Neural-network predictions for materials that may not exist (not simulated directly):

SrSiO₃ (101̄)/Cs₂TeCl₆ (111) interface / ML-r2SCAN+rVV10 with HSE06 band edges / valence band offset of SrSiO₃ with respect to Cs₂TeCl₆ -0.97 eV
CsTaN₂ (010) surface in C2/c, no. 15 / ML-r2SCAN / VBM depth below vacuum 3.25 eV
Ge9Br16O5 in P21 / ML-HSE06 / estimated VBM–CBM gap 3.26 eV
Mg₄P₆N₁₂S in I4̄3m, no. 217, neutral Mg vacancy, in the magnesium-rich limit / ML-r2SCAN / E_form 8.10 eV
Y2NiPt3Mg4 in P-4m2 / ML-r2SCAN / formation energy -0.76 eV per atom
La₅AsS₄ in I4/mmm, no. 139 / ML-r2SCAN / formation energy -2.32 eV per atom
Ba[B(OH)₄]₂ in P1̄, no. 2 / ML-HSE06 / estimated VBM–CBM gap 7.23 eV
Al2TiSe4 in P-3m1 / ML-r2SCAN+rVV10 / bulk modulus B_0 35.4 GPa